# Neural-network predictions for possibly hypothetical materials (not first-principles results)

With ML-r2SCAN, we obtain for Zn8Pd2Pt in C2/m, monoclinic an elastic constant C13 of 94 GPa.
With ML-r2SCAN+U, we obtain for CoPO4 in Cmmm, orthorhombic (at a temperature of 300 K) a constant-volume heat capacity of 3.0 MJ/(m³ K).